Machine-learning estimates for possibly hypothetical materials:

formula, space group, system, theory, remark, result
HgZnS (Hg content 56.25%)/InGaAs (In content 25%) interface (substrate: GaSb(001)), -, -, ML-HSE06 with spin–orbit coupling, this method failed a lab check, valence band offset of Hg₀.₅₆₂₅Zn₀.₄₃₇₅S with respect to In₀.₂₅Ga₀.₇₅As -0.75 eV
tetragonal Cd₄Si₃SnO₁₂, I4₁/a, "(001) surface plane, from the bulk band edges", ML-r2SCAN meta-GGA, -, IP 7.39 eV
NaLaTe2, R-3m, -, ML-r2SCAN+rVV10, -, effective mass of a hole (m*h) 0.91 m₀
Cu2CdSnS4, I-4, "(130) surface, from the bulk band edges", ML-r2SCAN meta-GGA, -, IP 5.29 eV
tetragonal Ca₂YSO₅N, I4̄, (100) surface plane, ML-r2SCAN meta-GGA, -, IP 5.42 eV
Ga2AlGe, Fm-3m, (111) surface, ML-RPBE, -, ΔE_S (RPBE) -0.81 eV
cubic NdSe(100) on top of pyrite-type RuSe₂(100), -, -, ML-r2SCAN+rVV10 with HSE06 band edges, this method failed a lab check; 4f levels left out, n-SBH -0.09 eV
Pt₇Cu contact to AlN(0001), -, -, ML-r2SCAN with HSE06 band edges, this method failed a lab check, n-SBH 3.44 eV